ML-HSEsol gives monoclinic ordered Cd₀.₅Mg₀.₅As₂ [#5] an ion-clamped dielectric constant of 10.6. ML-r²SCAN+D3 predicts that a-Ge–Si–As–Te–Se (8 at.% Ge, 11 at.% Si, 27 at.% As, 13 at.% Te and 41 at.% Se) (remark: a learned potential made the glass) has a ΔEf of -0.10 eV/atom.